Values estimated by a neural network for known or invented materials:

According to ML-r²SCAN+rVV10, AtBa₂Bi (No. 166) has a hole mass of 2.01 m_e.
According to ML-DFT (r2SCAN), DyRh₂Si₂ (No. 129) has a plasma frequency of 4.21 eV.
At the ML-DFT (r2SCAN) level, Al₂Si(10-11) (No. 194) shows a surface energy of 0.75 J/m2.
According to ML-hybrid DFT (HSE06), O₉Sr₄Ta₂ (No. 12) has an electronic permittivity of 3.63.
According to ML-r²SCAN+rVV10, a-In-Mg-Sn-O (cation ratio In:Mg:Sn = 78:14:8) (remark: a learned potential made the glass) has a Young's modulus of 113 GPa.
At the ML-hybrid DFT (HSE06) level, C₇H₆S₅ (No. 2) shows an estimated band gap of 2.23 eV.
At the ML-DFT (r2SCAN) level, Cu₂Mo₂O₅ (No. 12) shows an estimated band gap of 0.00 eV.
At the ML-r²SCAN on a learned potential's paths level, vacancy-mediated Al self-diffusion in Al₂GeO₅ (No. 141) (ion charge: 2, path: the easiest) shows a migration barrier of 1.41 eV.